ML-r2SCAN with HSE06 band edges predicts that an oxygen interstitial in inverse spinel MgCo2O4 (Imma, #74) (growth conditions giving the lowest defect formation energy) (remark: further charges may be stable) has a formation energy with the Fermi level at midgap of 3.37 eV.
ML-r2SCAN+rVV10 gives non-crystalline Bi–Mg–S (31 at.% Bi, 18 at.% Mg and 51 at.% S) (remark: a learned potential made the glass) a density of 5.25 g/cm³.